A machine-learned model estimated all of the following values to approximate the stated functional; they are not calculations or measurements. Some random noise has been added.

Within the ML-r2SCAN approximation, the work of separation (relaxed, with the impurity staying on whichever surface gives the lower energy) for an interface holding O at a coverage of 1.00 ML between Au(001) and Hf-ended SrHfO3(101) (orthorhombic perovskite structure) (remark: not checked against measurements) takes the value 0.97 J/m2.
Our ML-r2SCAN estimate of the separation energy per unit area (after relaxation, impurity kept on the side that minimizes the energy) for an interface holding 1.1e15 atoms/cm² of B between NiAl(110) and Ta2C(01-11) (anti-CdI2 structure) (remark: not checked against measurements) is 2.9 J/m2.
The table lists the ML-r2SCAN relaxed work of separation for the Pb(111)-on-Ti-ended Mn5Si3-type Ti5Si3(10-11) interface carrying 1.1e15 Si atoms per square centimetre (remark: not checked against measurements) as 0.8 J/m².
In the case of the Ta(110)-on-MgO(110) (rock salt structure) interface carrying F at a coverage of 1/4 ML (remark: this method failed a lab check: a work of adhesion's change between two substrates), the work of separation from ML-r2SCAN+rVV10 is 2.13 J/m².
The ML-r2SCAN result for the work of separation of the Pb(111)/Ta-ended Ta2AlC(0001) (211 MAX structure) interface with O at a coverage of 0.86 ML (remark: not checked against measurements) is 0.5 J/m².
Within the ML-r2SCAN+rVV10 approximation, the relaxed film-substrate work of separation for TaN-ended TaN(11-21) (ε-TaN structure) coated with Sb(0001), with Zr at 1.67 monolayer coverage at the boundary (remark: this method has passed no lab check, and failed one on pairs that react) takes the value 2.9 J/m2.
In ML-r2SCAN+rVV10, the relaxed film-substrate work of separation associated with the Os(0001)/CaF2(111) (fluorite structure) boundary decorated with an amount of Ti equivalent to 1/2 ML (remark: this method failed a lab check: a work of adhesion's change between two substrates) is 1.5 J/m².
The work of separation (relaxed, with the impurity staying on whichever surface gives the lower energy) obtained with ML-r2SCAN for the Sb(0001)/β-gallia-type Al2O3(100) boundary decorated with an amount of Al equivalent to 2.17 ML (remark: not checked against measurements) is about 0.42 J/m2.
The ML-r2SCAN+rVV10 value of the work of separation after relaxation for Sn(100) in contact with TiN(001) (rock salt structure) across an interface containing 1 ML of S (remark: this method has passed no lab check, and failed one on pairs that react) is 1.2 J/m².
Method: ML-r2SCAN; property: relaxed separation work (lower of the values for leaving the impurity on the film or on the substrate); structure: the Al(001)/C49-type TiSi2(001) interface after the addition of Zr at 1/4 monolayer coverage (remark: not checked against measurements); value: 2.9 J/m2.
Using ML-r2SCAN, we find that the relaxed work of separation (impurity left on the energetically preferred surface) for Ag(001) deposited over S at an areal density of 5.1 nm^-2 on TaSi2(0001) (C40 structure) (remark: not checked against measurements) is 0.6 J/m2.
The ML-r2SCAN relaxed work of adhesion for an overlayer of Pd(111) on C-ended tungsten carbide-type WC(0001) with 1.1e15 atoms/cm² of H at the buried interface (remark: not checked against measurements) is 0.7 J/m².
Entry for the Sc(0001)-on-TiSi-ended Mn5Si3-type Ti5Si3(0001) interface carrying B at 2.1 atoms per nm² (remark: this method has passed no lab check, and failed one on pairs that react): ML-r2SCAN+rVV10 work of separation = 3.6 J/m2.
For the Pd(001)/C-ended WC(0001) (tungsten carbide structure) boundary decorated with 0.67 ML of C (remark: not checked against measurements), we find the ML-r2SCAN interfacial work of separation to be 2.4 J/m2.
The interfacial work of separation that ML-r2SCAN assigns to Pt(001) on InTaO4(010) (wolframite structure) with 14.1 atoms of Ti per square nanometre between them (remark: not checked against measurements) is 3.21 J/m2.
The ML-r2SCAN prediction for the impurity-modified work of separation of the interface between Sb(0001) and tugarinovite-type MoO2(010) containing an amount of S equivalent to 2.00 ML (remark: not checked against measurements) is 0.1 J/m2.
